Estimated by a model fitted to DFT

ML-predicted HSE06 gives Mg on Si's site next to vanadium (V, which isn't a vacancy) on C's site in 4H-SiC [P63mc] (remark: shallow levels aren't counted) an acceptor level (-/0) above Ev of 1.41 eV.